Surrogate-model predictions

ML-estimated HSE06 predicts that an interstitial Ga atom directly beside the Li_i defect in hexagonal GaN (remark: shallow levels aren't counted) has a +2/0 thermodynamic level below the CBM of 0.25 eV.